Values estimated by a neural network for known or invented materials (not calculations):

With ML-r²SCAN+rVV10, we obtain for Si3Ge (112) [diamond structure (110)]/cubic GaN (111)A (remark: this method failed a lab check) an ideal work of separation of 3.21 J/m².
With ML-r²SCAN+rVV10, we obtain for tetragonal GeO2 (110)/Sr2NI (11-20), fit 2 (remark: this method failed a lab check) an ideal work of separation of 1.20 J/m².
With ML-r²SCAN+rVV10, we obtain for orthorhombic CaSnO3 (010)/BaTiSi3O9 (0001) (remark: this method failed a lab check) an ideal work of separation of 2.34 J/m².
With ML-r²SCAN+rVV10, we obtain for Fm-3m CaF2(111) on I4/mmm NbPd3(001) (remark: this method failed a lab check) an ideal work of separation of 1.13 J/m².
With ML-r²SCAN+rVV10, we obtain for LiRhO2 (0001)/Bi2SiO5 (100) (remark: this method failed a lab check) an ideal work of separation of 1.01 J/m².
Calculations on RbO (001)/GaS (0001) with ML-r²SCAN+rVV10 (remark: this method failed a lab check) yield an ideal work of separation of 0.29 J/m².
Calculations on Au2O3 (110)/α-W (110) with ML-r²SCAN+rVV10 (remark: this method failed a lab check) yield an ideal work of separation of 5.64 J/m².
Calculations on Ba2ZnSb2 (110)/CuGaSe2 (110) with ML-r²SCAN+rVV10 (remark: this method failed a lab check) yield an ideal work of separation of 0.62 J/m².